These calculated values have been blurred a little, so none is exact.

The approximate HSE06 value of the segregation energy (from the interior of GaAs) for the GaAs/Ge(001) interface containing O interstitials (at a coverage of 1.55 × 10¹⁴ atoms cm⁻²) (remark: a nearly equal site gives another shift) is -0.57 eV.
Modelling Mg substituting for Ga or In at the In0.25Ga0.75As/GaAs(001) interface (at a coverage of 1.56 × 10¹⁴ atoms cm⁻²) with approximate r2SCAN, one finds that the segregation energy (from the interior of In0.25Ga0.75As) is 0.11 eV.
Estimated segregation energy (from the interior of Ge) for the Ge/Si(001) heterojunction with H incorporated interstitially at the interface (at a coverage of 1.69 × 10¹⁴ atoms cm⁻²) (approximate HSE06): about -0.25 eV.
We report the approximate r2SCAN segregation energy (from the interior of GaAs) for Cd substituting for Al or Ga at the Al0.5Ga0.5As/GaAs(001) interface (at a coverage of 0.78 × 10¹⁴ atoms cm⁻²) as 0.06 eV.
If approximate r2SCAN is used for Cl as an interstitial at the interface of Al0.5Ga0.5As on GaAs(001) (1.56×10¹⁴ per cm²), the resulting segregation energy (from the interior of Al0.5Ga0.5As) is 0.08 eV.
With approximate r2SCAN, the segregation energy (from the interior of Si) for a substitutional As impurity (Ge or Si site) at the Si0.5Ge0.5-on-Si(001) interface (at a coverage of 1.69 × 10¹⁴ atoms cm⁻²) (remark: the alloy is an ordered stand-in) is about -0.06 eV.
The segregation energy (from the interior of Si) obtained with approximate r2SCAN for zinc occupying the silicon site at the interface of GaP grown on (001)-oriented silicon (at a coverage of 0.84 × 10¹⁴ atoms cm⁻²) is about -1.35 eV.
Note on a substitutional Ga impurity (Ge or Si site) at the Ge-on-Si(111) interface (at a coverage of 1.95 × 10¹⁴ atoms cm⁻²): segregation energy (from the interior of Si) with approximate HSE06 is -0.4 eV.
The approximate r2SCAN prediction for the segregation energy (from the interior of AlAs) of Zn substituting for Al or Ga at the AlAs/GaAs(001) interface (at a coverage of 0.78 × 10¹⁴ atoms cm⁻²) is -0.2 eV.
Approximate r2SCAN puts the segregation energy (from the interior of Si0.75Ge0.25) for Br as an interstitial at the interface of Si0.75Ge0.25 on Si(001) (1.69×10¹⁴ per cm²) (remark: the alloy is an ordered stand-in) at about 0.03 eV.
The approximate r2SCAN data give the segregation energy (from the interior of Si) for the Ge/Si(001) heterojunction with O incorporated interstitially at the interface (at a coverage of 1.69 × 10¹⁴ atoms cm⁻²) (remark: a nearly equal site gives another shift) as -0.04 eV.
Approximate r2SCAN | the GaAs/Ge(001) interface containing O interstitials (at a coverage of 1.55 × 10¹⁴ atoms cm⁻²) (remark: a nearly equal site gives another shift) | segregation energy (from the interior of GaAs) | -0.53 eV
The approximate HSE06 value of the segregation energy (from the interior of GaN) for Mg substituting for Ga or In at the In0.25Ga0.75N/GaN(0001) interface (at a coverage of 2.85 × 10¹⁴ atoms cm⁻²) is about -0.1 eV.
We report the approximate HSE06 segregation energy (from the interior of Al0.25Ga0.75As) for Bi in place of As at the interface of Al0.25Ga0.75As on GaAs(001) (1.56×10¹⁴ per cm²) as -0.1 eV.
The segregation energy (from the interior of Si) obtained with approximate r2SCAN for In in place of Ge or Si at the interface of Si0.5Ge0.5 on Si(001) (1.69×10¹⁴ per cm²) (remark: the alloy is an ordered stand-in) is -0.31 eV.
Going by approximate HSE06, the segregation energy (from the interior of Al0.5Ga0.5As) for Si substituting for Al or Ga at the Al0.5Ga0.5As/GaAs(001) interface (at a coverage of 1.56 × 10¹⁴ atoms cm⁻²) should be about 0.00 eV.
